Rough figures, taken from calculations and perturbed at random

Compound & Symmetry & System & Theory & Remark & Result \\
\hline
m-HfO2 & - & Si_Hf substitution paired with an extra, interstitial O atom & approximate HSE06 & - & +1/0 level relative to the VBM 0.49 eV \\
monoclinic ZrO2 & P21/c & missing O atom & approximate HSE06 & - & ε(+2/+1) − E_V 4.06 eV \\
bulk 2H-MoS2 & - & P at a site normally held by S in the first coordination shell of C at a site normally held by S & approximate HSE06 & C_S–P_S(-2) has its parts in two layers & transition level above valence band (-1/-2) 1.03 eV \\
hafnon, HfSiO4 & - & vacancy of O next to interstitial H & approximate HSE06 & the atom fills the vacancy & ε(+1/-1) referenced to the valence band edge 5.79 eV \\
wurtzite AlN & P63mc & first-neighbour pair formed by the Li-on-Al substitution and Y at a site normally held by Al & approximate HSE06 & the host may rearrange around Li_Al–Y_Al(+1) & +1/-1 level relative to the VBM 1.32 eV \\
zinc-blende GaAs & - & first-neighbour pair formed by the V_Ga defect and a single Mg atom replacing Ga & approximate HSE06 & Mg_Ga–v_Ga(0) can rearrange into a lower defect; the host may rearrange around Mg_Ga–v_Ga(0); Mg_Ga–v_Ga can rearrange into a lower defect & 0/-2 thermodynamic level (from VBM) 0.88 eV \\
2H-WSe2 & P63/mmc & nearest-neighbour configuration of a vacant W site and a vacant Se site & approximate HSE06 & a lower state of v_Se–v_W(-1) may be missing & ε(0/-1) − E_V 0.37 eV \\
Hf0.5Zr0.5O2 in hafnia's polar orthorhombic form, with Hf and Zr in alternate (001) planes & - & La occupying one Zr site paired with substitutional N on the O site at nearest-neighbour distance & approximate HSE06 & - & transition level above valence band (+2/+1) 2.07 eV \\
4H-SiC & - & C monovacancy as a nearest neighbour of the Ti_Si substitutional defect & approximate HSE06 & - & transition level above valence band (+2/+1) 0.92 eV \\
bixbyite In2O3 & - & substitutional Al on the In sublattice paired with Al on the In site & approximate HSE06 & - & position of the +1/0 level above the VBM 0.38 eV \\
α-Al2O3 & - & first-neighbour pair formed by O at an interstitial site and substitutional F on the O site & approximate HSE06 & the host may rearrange around F_O–O_i(+1); F_O–O_i(-1) has rearranged away from the named sites & (+1/-1) level measured from the valence band maximum 2.37 eV \\
h-BN & P63/mmc & Si on B's site next to a vacancy of B & approximate HSE06 & - & thermodynamic -1/-2 level above the valence band 4.6 eV \\
In0.5Ga0.5As, with In and Ga in alternate (001) planes (the real alloy is mostly random) & - & Si_In-V_In complex & approximate HSE06 & - & transition level above valence band (0/-1) 0.44 eV \\
diamond cubic Si & Fd-3m & complex of a tin atom occupying a silicon site and a vacant silicon site & approximate HSE06 & at or just beyond a band edge in HSE06 & location of ε(+2/+1) above the valence band edge -0.11 eV \\
rutile SnO2 & P42/mnm & vacant O site and the V_O defect side by side & approximate HSE06 & at or just beyond a band edge in HSE06 & thermodynamic +2/+1 level above the valence band 3.14 eV \\